Estimated by a model fitted to DFT

According to estimated HSE06, Ga on Zr's site next to P on Zr's site in monoclinic ZrO2 in P21/c (remark: shallow levels aren't counted) has a transition level above valence band (+3/+2) of 0.14 eV.
At the ML-estimated HSE06 level, a complex of substitutional La on the Al sublattice and a N atom at an interstitial site in wurtzite AlN (remark: shallow levels aren't counted) shows a (+2/+1) level measured from the valence band maximum of 0.7 eV.
According to surrogate HSE06, Ni on Hf's site next to Ta on Hf's site in monoclinic HfO2 in P21/c (remark: shallow levels aren't counted) has a (-1/-2) level measured from the valence band maximum of 4.84 eV.
At the ML-HSE06 level, a Zn_Si substitution beside Mg in place of one Si atom in 4H-SiC (remark: shallow levels aren't counted) shows a -1/-2 level relative to the VBM of 1.07 eV.